{"compound": "Pd(111)–MnP-type PtSi(011) interface", "method": "ML-r2SCAN+rVV10", "remark": "this method failed a lab check", "ideal work of separation [J m-2]": 3.63}